Crystal & Space group & Method & Remark & Result \\
\hline
Ag₄InGa & Cmcm & ML-DFT-r2SCAN & - & G-modulus 23.4 GPa \\
MgGa₂Po₄ & Pc & ML-DFT-r2SCAN & - & bulk modulus K 24.7 GPa \\
Li in Cu at 900 K & - & ML-DFT-r2SCAN & - & free energy change per solute atom on segregation from the bulk to grain boundaries -0.23 eV \\
I4/mcm Cr5B3(101) on Pnma AlO2H(100) & - & ML-r2SCAN+rVV10 & this method failed a lab check & ideal work of separation 1.11 J m-2 \\